ML-r2SCAN+rVV10 gives amorphous Sr50Si30Mo20 oxynitride with 13% N (remark: a learned potential made the glass) an elastic modulus (E) of 62 GPa.